Estimated by a model fitted to DFT

Compound & Space group & Case & Method & Remark & Result \\
\hline
monoclinic HfO2 & P21/c & complex of I in place of one O atom and an Y_Hf substitution & ML-estimated HSE06 & shallow levels aren't counted & distance of the 0/-2 level below the conduction band 0.45 eV \\
θ-Al2O3 & - & substitutional Ge on the Al site as a nearest neighbour of a single Al vacancy & ML-estimated HSE06 & shallow levels aren't counted & distance of the -1/-2 level below the conduction band 4.65 eV \\
2H-WSe2 & P63/mmc & nearest-neighbour configuration of N occupying one Se site and Sc at a site normally held by W & ML-predicted HSE06 & shallow levels aren't counted & energy of the 0/-1 transition below the conduction band bottom 1.03 eV \\
bixbyite Y2O3 & - & complex of chlorine in place of one oxygen atom and lithium in place of one yttrium atom & surrogate HSE06 & shallow levels aren't counted & +3/+2 level below the conduction band minimum 5.3 eV \\
zinc-blende GaAs & F-43m & Ba_Ga-Na_Ga pair & ML-HSE06 & shallow levels aren't counted & distance of the 0/-1 level below the conduction band 1.07 eV \\
BN & F-43m & O_N-F_i pair & surrogate HSE06 & shallow levels aren't counted & charge transition level (+1/0) below the conduction band minimum 5.59 eV \\
hafnon, HfSiO4 & - & La-on-Hf substitution adjacent to the Ga-on-Hf substitution & ML-HSE06 & shallow levels aren't counted & transition level below conduction band (-2/-4) 0.3 eV \\
α-quartz SiO2 & - & single O vacancy and interstitial F side by side & ML-predicted HSE06 & shallow levels aren't counted & +1/-1 transition level relative to the CBM (downward) 3.17 eV \\